ML-RPBE predicts that the (101) facet of Co2FeSi (I4/mmm, tetragonal) has a DFT-RPBE adsorption energy E_ads of Cl of -1.32 eV. an ML model of a learned potential gives amorphous Se76La24 oxide a density of 4.17 g cm⁻³. ML-r2SCAN meta-GGA gives the (110) surface of Tl2Ca2Se5 (C2/m) an E_vac − E_VBM of 5.22 eV. ML-r2SCAN meta-GGA gives ScRh on an AlGaN2(10-10) substrate an interfacial energy of 0.30 J/m2. ML-DFT-LDA predicts that Ti5HfC6 (Cmcm) has a heat of formation of -0.96 eV atom⁻¹. ML-r2SCAN+D4 gives Si2Sn2Te3 (R-3m, rhombohedral) an estimated energy band gap of 0.00 eV. ML-r2SCAN with HSE06 band edges predicts that the point defect Ca(i) in CaLa2O4 (Fd-3m, cubic) (under the most favorable growth conditions for the defect) (remark: further charges may be stable) has an E_form (EF at midgap) of -1.65 eV. ML-r2SCAN meta-GGA gives SiO2/HfO2 (amorphous, oxide dipole layer with Ta/V = 75/25) (remark: a learned potential made the glass; this method failed a lab check; the HfO2 is largely crystalline) a change in threshold voltage of -0.285 V. ML-r2SCAN+rVV10 with HSE06 band edges predicts that a Sr2Ta2O7(010) (Cmcm)/ZnGeAs2(100) (I-42d) heterostructure has a valence band offset Ev(Sr2Ta2O7) − Ev(ZnGeAs2) of -3.68 eV. ML-r2SCAN+rVV10 predicts that Sn-Si-Ga-Zn-O glass (cation ratio Sn:Si:Ga:Zn = 73:20:3:4) (remark: a learned potential made the glass) has a formation energy E_f of -1.95 eV atom⁻¹. ML-r2SCAN+rVV10 gives In-Sr-Al-O glass (cation ratio In:Sr:Al = 68:16:16) (remark: a learned potential made the glass) a density of 5.93 g cm⁻³. ML-HSE06+SOC predicts that GaAs/MgSe0.5Te0.5 on InP(001) (remark: this method failed a lab check) has a conduction band offset Ec(MgSe0.5Te0.5) − Ec(GaAs) of 0.98 eV. ML-r2SCAN+U and HSE06 gives NaFePO4 (Pnma, orthorhombic) a static k value of 8.2. ML-r2SCAN with HSE06 band edges predicts that vanadium on the silver site in Ag3VSe4 (P-43m, cubic) (remark: further charges may be stable) has an E(+/0) - E_VBM of 0.49 eV. ML-r2SCAN meta-GGA gives LaYGaIr8Pt (P4/mmm, tetragonal) an estimated energy band gap of 0.00 eV. ML-r2SCAN meta-GGA gives Cs2BaCdP2 (Pmc2_1, orthorhombic) a bulk modulus B0 of 24.3 GPa. ML-r2SCAN meta-GGA gives HfPtSi2 (Cmcm) a heat of formation of -0.76 eV atom⁻¹. ML-r2SCAN meta-GGA predicts that Co4Ge4Pd (I4/mmm) has an estimated energy band gap of 0.00 eV. ML-r2SCAN meta-GGA predicts that MgZnAl4O8 (R-3m, rhombohedral) (remark: without LO-TO splitting) has a highest phonon wavenumber at q = 0 (without LO–TO splitting) of 802 cm-1. ML-HSE06+SOC predicts that the AlSb0.25As0.75/Al0.0625In0.9375As heterojunction grown on In0.9375Al0.0625As(001) (remark: this method failed a lab check) has a valence band offset Ev(AlAs0.75Sb0.25) − Ev(In0.9375Al0.0625As) of -0.01 eV. ML-r2SCAN+rVV10 predicts that the (0001) surface of InSiSe3 (R-3) has a surface energy γ of 0.13 J/m2. ML-r2SCAN+rVV10 gives Te-S-Si glass (27 at.% S and 15 at.% Si, balance Te) (remark: a learned potential made the glass) an E of 16.9 GPa. ML-r2SCAN meta-GGA gives the (110) facet of Pr4UN5 (I4/m, tetragonal) a r²SCAN adsorption energy of C of 2.78 eV. ML-r2SCAN with HSE06 band edges predicts that Eu on β-Ga2O3(001) (remark: this method failed a lab check) has a barrier height ΦBn of -0.11 eV.